1. InAlAs2(110) covered by VAu2: ML-r2SCAN γ_int 0.66 J m⁻²
2. trigonal rubidium selenide [P-3m1]: ML-HSE06+D3 estimated band gap 2.58 eV
3. GaN/In0.0625Ga0.9375N on Al0.8125Ga0.1875N(0001): ML-HSE06 + SOC (remark: this method failed a lab check) VBO (GaN relative to In0.0625Ga0.9375N) -0.11 eV
4. MgSb/HfO2 stack: ML-r2SCAN (remark: a learned potential made the glass) unrelaxed interfacial separation energy per unit area 1.84 J m⁻²
5. Y(0001)/monolayer GaS junction: ML-r²SCAN+rVV10 with HSE06 band edges (remark: this method failed a lab check) φBn 1.59 eV
6. AgGeF4 [P21/c], (011) surface: ML-r²SCAN+U specific surface energy 0.19 J m⁻²
7. bilayer In2Te5: ML-r²SCAN+rVV10 (remark: this method failed a lab check) energy per unit area required to separate the layers 0.283 J m⁻²
8. Ruddlesden-Popper Zn2K3F7, substitutional Rb on the Zn site (Rb_Zn): ML-DD-RSH-CAM (remark: further charges may be stable) (0/−1) thermodynamic transition level above the valence band edge 3.27 eV
9. Mg4AsPH2 [Pc], temperature: 300: ML-r²SCAN+rVV10 mean κ_lat at 300 K with no phonon–isotope scattering (r2SCAN phonon BTE) 2.73 W/mK
10. Zr6CuC4 [Cmcm], neutral Zr vacancy, Zr-rich: ML-r2SCAN energy of formation 4.62 eV
11. amorphous La0.4Sn0.26In0.18Al0.16Ox: ML-r²SCAN+rVV10 (remark: a learned potential made the glass) ΔEf -2.78 eV/atom
12. Sr3Ca4SbAu9 [Pm]: ML-r²SCAN+rVV10 estimated band gap 0.00 eV